{"compound": "Ac2MgMn5Fe2O12", "space_group": "Pmmn, #59", "system": "at 300 K", "method": "ML-r²SCAN+U", "isotopically pure lattice thermal conductivity [W/(m K)]": 2.99}
{"compound": "ordered Mg0.8Zn0.2Se", "space_group": "Cmc21, #36", "system": "temperature: 300", "method": "ML-r2SCAN", "mean lattice thermal conductivity with one isotope of each element at 300 K by the Boltzmann equation in r2SCAN [W/(m K)]": 12.4}
{"compound": "RbBe2AlTe4", "space_group": "P3121", "system": "temperature: 300", "method": "ML-r2SCAN", "mean lattice thermal conductivity with one isotope of each element at 300 K by the Boltzmann equation in r2SCAN [W/(m K)]": 1.94}
{"compound": "La3Gd2YO8", "space_group": "P63/mmc, #194", "method": "ML-r2SCAN", "mean lattice thermal conductivity with one isotope of each element at 300 K by the Boltzmann equation in r2SCAN [W/(m K)]": 6.6}
{"compound": "Mg2TeS", "space_group": "P-4m2", "system": "temperature: 300", "method": "ML-r2SCAN", "mean lattice thermal conductivity with one isotope of each element at 300 K by the Boltzmann equation in r2SCAN [W/(m K)]": 12.8}
{"compound": "MgZn2MnS4", "space_group": "I-42m, #121", "method": "ML-r²SCAN+rVV10", "mean lattice thermal conductivity with one isotope of each element at 300 K by the Boltzmann equation in r2SCAN [W/(m K)]": 16.8}
{"compound": "Mn2CdGa4S9", "space_group": "Fmm2, #42", "system": "at 300 K", "method": "ML-r²SCAN+rVV10", "isotopically pure lattice thermal conductivity [W/(m K)]": 5.8}
{"compound": "RbPbTaS4", "space_group": "C2/m", "system": "at 300 K", "method": "ML-r²SCAN+rVV10", "isotopically pure lattice thermal conductivity [W/(m K)]": 0.52}
{"compound": "Mg2(BO3)F", "space_group": "C2/c", "system": "temperature: 300", "method": "ML-r2SCAN", "mean lattice thermal conductivity with one isotope of each element at 300 K by the Boltzmann equation in r2SCAN [W/(m K)]": 8.4}
{"compound": "Sr3Rh2MoO9", "space_group": "P63/mmc", "system": "at 300 K", "method": "ML-r2SCAN", "isotopically pure lattice thermal conductivity [W/(m K)]": 2.65}
{"compound": "Sr2Mg3S5", "space_group": "I4/mmm, #139", "system": "temperature: 300", "method": "ML-r²SCAN+rVV10", "mean lattice thermal conductivity with one isotope of each element at 300 K by the Boltzmann equation in r2SCAN [W/(m K)]": 2.61}
{"compound": "KMgFe2Br7", "space_group": "P1, #1", "system": "at 300 K", "method": "ML-r²SCAN+U", "isotopically pure lattice thermal conductivity [W/(m K)]": 0.56}